formula & space group & method & result \\
\hline
P21/c As2S3(010) on P4/nmm AgLaOS(001) & - & ML-r2SCAN+rVV10 & interface dipole -0.10 eV \\
YSrC2 & P4/mmm, #123 & ML-r2SCAN & plasmonic figure of merit −ε′/ε″ at 633 nm 0.48 \\